Estimates for ideal, clean interfaces

Q: What does ML-r²SCAN+rVV10 give for a Mg3Sb2(0001) (P-3m1)/Sb2Se3(100) (Pnma) stack?
A: The work of interfacial separation is 0.44 J/m².